Properties predicted by machine learning:

ML-r2SCAN run on Cd15S8O12 (Pbam, orthorhombic) finished: vibrational free energy (600 K) = -128 meV/atom
ML-r2SCAN+rVV10 run on Sr8Ra4Sb3S6Br3 (Cm, monoclinic) finished: net magnetic moment = 0.000 μB/atom
ML-r2SCAN shifted to the HSE06 gap run on Cd2Sr2P3 (C2/m, monoclinic) finished: efficiency of an ideal solar cell 0.5 μm thick by direct absorption = 22.8 %
ML-r2SCAN run on Ag3Zn2 (Fdd2) finished: resistivity times mean free path along best axis = 11.6 ×10⁻¹⁶ Ω m²